Learned estimates of DFT results for materials that may not exist.

| Crystal | Symmetry | Case | Theory | E_vac − EF [eV] |
|---|---|---|---|---|
| Ti10Ga6Si | P-31m | (10-11) surface | ML-r²SCAN | 3.76 |